Approximate values from a learned model for real and hypothetical materials.

CaMg3(CO3)4 [R32], Cl on O's site | ML-HSE06 (remark: further charges may be stable) | transition level above valence band (0/-1): 4.64 eV